Machine-learning estimates, not calculations

Crystal; Method; Remark; Ideal work of separation (W_sep) [J/m2]
TiSi2(111) [Fddd] on top of tetragonal TmOI(001); ML-predicted r2SCAN+rVV10; this method failed a lab check: work of separation; 0.27
Fd-3m MgCu2(111) on R-3m Ba3V2O8(0001); ML-predicted r2SCAN+rVV10; this method failed a lab check: work of separation; 1.18
tetragonal CoSn2(101) on top of hexagonal Ni3N(11-21); ML-predicted r2SCAN+rVV10; -; 2.74
Im-3m V(110) on Pm-3m LaAlO3(110); ML-predicted r2SCAN+rVV10; this method failed a lab check: work of separation; 2.5